Estimated by a model fitted to DFT

At the surrogate r2SCAN+rVV10 level, Ti2InN(0001) on a Nb5N6(0001) substrate shows a work of separation of 2.4 J/m².

At the surrogate r2SCAN+rVV10 level, MnAs(10-10) on a Ti5Si3(10-11) substrate shows a work of separation of 2.66 J/m².

At the surrogate r2SCAN+rVV10 level, Ga(010)/Ti-terminated 211 MAX-structured Ti2AlN(0001) (remark: this method has passed no lab check, and failed one on pairs that react) shows a work of separation of 3.87 J/m².

According to surrogate r2SCAN+rVV10, P4/mmm MnIr(101) on C2/c CaAl4O7(100) (remark: this method failed a lab check: work of separation) has a work of separation of 1.25 J/m².

At the surrogate r2SCAN+rVV10 level, CuZn(110)/B-terminated aluminium diboride-structured TaB2(0001) (remark: this method has passed no lab check, and failed one on pairs that react) shows a work of separation of 2.56 J/m².

At the surrogate r2SCAN+rVV10 level, I4/mmm Hf3Te2(001) on F-43m ZnS(110) (remark: this method failed a lab check: work of separation) shows a work of separation of 0.34 J/m².

At the surrogate r2SCAN+rVV10 level, Cu15Si4(100) on a Ca4P2O(001) substrate (remark: this method failed a lab check: work of separation) shows a work of separation of 1.69 J/m².

At the surrogate r2SCAN+rVV10 level, Au(111) on an Ir3Si(101) substrate shows a work of separation of 2.95 J/m².

According to surrogate r2SCAN+rVV10, Mg(10-10) on a Sn(100) substrate has a work of separation of 1.25 J/m².

According to surrogate r2SCAN+rVV10, Na(100) on an Au(100) substrate has a work of separation of 1.62 J/m².

According to surrogate r2SCAN+rVV10, Al(111) on a LaCrO3(110) substrate (remark: this method failed a lab check: work of separation) has a work of separation of 1.89 J/m².

At the surrogate r2SCAN+rVV10 level, Cmcm ScGe(010) on Fm-3m NaCl(110) (remark: this method failed a lab check: work of separation) shows a work of separation of 0.47 J/m².

According to surrogate r2SCAN+rVV10, R-3m RbHoO2(0001) on P63/mmc BN(0001) has a work of separation of 0.19 J/m².

According to surrogate r2SCAN+rVV10, LiH(100) on a tetragonal ZrO2(001) substrate has a work of separation of 0.69 J/m².

At the surrogate r2SCAN+rVV10 level, Al(001) on SrMoO3(110) (cubic perovskite structure) (remark: this method has passed no lab check, and failed one on pairs that react) shows a work of separation of 1.96 J/m².

At the surrogate r2SCAN+rVV10 level, LaYO3(100) on an AgLaOS(102) substrate shows a work of separation of 1.08 J/m².

At the surrogate r2SCAN+rVV10 level, Pd(110) on a Zn2V2O7(021) substrate (remark: this method failed a lab check: work of separation) shows a work of separation of 1.23 J/m².

According to surrogate r2SCAN+rVV10, P63/mmc Ti2InN(0001) on I4/mcm Zr2Si(211) has a work of separation of 3.98 J/m².

At the surrogate r2SCAN+rVV10 level, cubic GaN(100) on a LaP(100) substrate shows a work of separation of 3.27 J/m².

At the surrogate r2SCAN+rVV10 level, P4/mmm BaNb4O6(001) on Fm-3m Ir(110) shows a work of separation of 2.33 J/m².

At the surrogate r2SCAN+rVV10 level, CuGaO2(01-12) on a Na2PtO2(001) substrate shows a work of separation of 0.81 J/m².

At the surrogate r2SCAN+rVV10 level, Sr3V2O8(0001) on a K2SO4(100) substrate shows a work of separation of 0.8 J/m².

According to surrogate r2SCAN+rVV10, LaZn(110) on a Cu3Al(100) substrate has a work of separation of 2.43 J/m².

At the surrogate r2SCAN+rVV10 level, K(110) on SiO2(101) (α-cristobalite structure) (remark: this method failed a lab check: a work of adhesion's change between two substrates) shows a work of separation of 0.37 J/m².

At the surrogate r2SCAN+rVV10 level, TmIn3(100) on a ZrB2(10-11) substrate shows a work of separation of 2.52 J/m².

At the surrogate r2SCAN+rVV10 level, Cmcm ScSi(001) on P-3m1 SrMg2Sb2(0001) (remark: this method failed a lab check: work of separation) shows a work of separation of 0.97 J/m².

According to surrogate r2SCAN+rVV10, P63mc ZnO(0001)B on P-3m1 Ag2BaS2(0001) has a work of separation of 1.18 J/m².

According to surrogate r2SCAN+rVV10, ScPtSb(110) on a Bi2In4S9(001) substrate has a work of separation of 1.31 J/m².

At the surrogate r2SCAN+rVV10 level, Ti3Ge(101) on a ZnO(11-20) substrate (remark: this method failed a lab check: work of separation) shows a work of separation of 3.09 J/m².

According to surrogate r2SCAN+rVV10, PrPt2(110) on a GdGaO3(001) substrate (remark: this method failed a lab check: work of separation) has a work of separation of 2.15 J/m².

At the surrogate r2SCAN+rVV10 level, Ag(111) on a HfO2(011) (Pbca) substrate (remark: this method failed a lab check: work of separation) shows a work of separation of 0.94 J/m².

At the surrogate r2SCAN+rVV10 level, PtSn2(110) on a Dy(0001) substrate shows a work of separation of 2.61 J/m².